# Output of a DFT surrogate for materials that may not exist (not first-principles results)

Q: What does ML-r²SCAN give for MnHgZn₁₄Ge₁₆As₂₄P₈ in P1?
A: The predicted band gap is 0.73 eV.